Estimates for ideal, clean interfaces

CoAl(110) on Mo2N(100) (anti-anatase structure); ML-r2SCAN+rVV10 (remark: this method has passed no lab check, and failed one on pairs that react); W_sep: 3.49 J m-2
orthorhombic IrGe(001) with an orthorhombic Ga(111) overlayer; ML-r2SCAN+rVV10; W_sep: 2.22 J m-2